Properties predicted by machine learning for materials that may not exist

Calculations on the (112) face of Li3PrCu2Sb2P4 (No. 25) with ML-r2SCAN yield an E_surf of 0.61 J/m^2.

With ML-r2SCAN+rVV10, we obtain for the (201) face of Sm3S4 (No. 12) an E_surf of 0.73 J/m^2.

Calculations on the (21-30) face of Nb4AlC2 (No. 194) with ML-r2SCAN yield an E_surf of 2.63 J/m^2.

Calculations on the (111) face of KHf2SbSe6 (No. 81) with ML-r2SCAN yield an E_surf of 0.27 J/m^2.

Calculations on the (122) face of Zr6Pb3N4 (No. 38) with ML-PBEsol yield an E_surf of 1.12 J/m^2.

Calculations on the (0001) surface of Ba3(AsO4)2 (R-3m) with ML-r2SCAN yield an E_surf of 0.53 J/m^2.

With ML-r2SCAN, we obtain for the (102) face of N2BP (No. 122) an E_surf of 1.38 J/m^2.

Calculations on the (110) face of NaInSe2 (No. 122) with ML-r2SCAN+rVV10 yield an E_surf of 0.45 J/m^2.

Calculations on the (150) face of Sn7SbO16 (No. 71) with ML-r2SCAN yield an E_surf of 1.13 J/m^2.

Calculations on the (01-12) face of SrPd2Bi (No. 166) with ML-r2SCAN+rVV10 yield an E_surf of 0.92 J/m^2.

Calculations on the (110) face of Ti4Al2Re2Hg5Os3 (No. 99) with ML-r2SCAN+rVV10 yield an E_surf of 1.85 J/m^2.

With ML-r2SCAN, we obtain for the (01-15) face of Ni3CoO6 (No. 148) an E_surf of 1.45 J/m^2.

Calculations on the (011) surface of Re3Ir13 (Amm2) with ML-r2SCAN yield an E_surf of 3.15 J/m^2.

With ML-r2SCAN, we obtain for the (001) face of Au13Ni3 (No. 38) an E_surf of 1.00 J/m^2.

With ML-r2SCAN, we obtain for the (112) face of Ga2SeBe (No. 15) an E_surf of 0.41 J/m^2.

Calculations on the (001) surface of LiSc2Ga2Pd (P4/mmm) with ML-r2SCAN+rVV10 yield an E_surf of 1.22 J/m^2.